Estimates, from a fitted model

For each compound: ML-estimated bulk modulus K [gigapascals]; ML-estimated volume per atom V₀ [Å³]
KSrO₂: 58 17.7
LaAl₀.₀₉Pt₄.₉₁: 187 18.3
HfAs₀.₉₂Sb₀.₀₈: 133 19.8
Mg₀.₉₅Mn₀.₀₅O₂H₂: 41.6 8.2
SrHPb₃Cl₁₃: 18.3 28
Ni₀.₉₇In₀.₀₃: 181 11.1
Fe₂Cu₂B₂S₇: 64 16.9
ZnAg₂GeS₄: 62 21
ZrTb2O5: 147 14.1
PbSb₄H₆N₂O₁₆: 46.6 11.4
Ca₄Y₂Si₈PN₁₇: 155 12.1
Nd2Sn1.98Ba0.02O7: 193 13.4
MgV₂Te₆: 34.6 26
Ti₂TeC: 144 15.1
CrWO3: 227 10.2
Ba3Ga2As4: 40.6 30